Machine-learning estimates, not calculations

corundum (alumina), (Fe(Al)–Niᵢ) defect complex by surrogate HSE06 (remark: shallow levels aren't counted) -> (-1/0) level relative to the valence band maximum 4.89 eV
alpha-quartz silica [P3₂21], (Te(O)–Cuᵢ) defect complex by surrogate HSE06 (remark: shallow levels aren't counted) -> (-1/+1) level relative to the valence band maximum 5.63 eV